These calculated values have been blurred a little, so none is exact.

The approximate r²SCAN (Ansatz, on VASP's structure, spin orbit: False) ΔSBH for electrons for the Sb-on-Si defect in atomic layer 5 (site 1, next to 4 Si atoms) of the Si/amorphous Pt0.50Si0.50 junction, sample 1 is about -1.4 eV.
Our approximate HSE06 hybrid DFT estimate of the (0/−1) defect level below the bottom of the conduction band for the complex formed by a N substitutional on S and an O substitutional on S (N(S)–O(S)) in 2H-molybdenum disulfide (remark: N_S–O_S(0) has its parts in two layers) is about 1.47 eV.
Approximate HSE06 hybrid DFT puts the E_b for (O(N)–Vac(N))^{+1} from O(N)^{+1} + Vac(N)^{0} (energy cost of separating the pair) for the complex formed by an O substitutional on N and a vacant N site (O(N)–Vac(N)) in hexagonal boron nitride (remark: O_N–v_N(+1) has rearranged away from the named sites; O_N–v_N can rearrange into a lower defect) at 0.3 eV.
According to approximate HSE06 hybrid DFT, the E_b for neutral pair from neutral constituents (energy cost of separating the pair) for Al on Si's site next to C on Si's site in α-quartz SiO2 (P3221) equals 0.6 eV.
For the E_b for neutral pair from neutral constituents (energy cost of separating the pair) of the complex formed by a Ga substitutional on Hf and a N substitutional on O (Ga(Hf)–N(O)) in HZO (HfZrO4) (Pc, ordered alloy structure), approximate HSE06 hybrid DFT yields 1.7 eV.
